Estimated by a model fitted to DFT

crystal	method	ideal work of separation [J/m2]
Fd-3m TiW(110) [bcc (110)] deposited on Fm-3m Au(110)	estimated r2SCAN+rVV10	3.75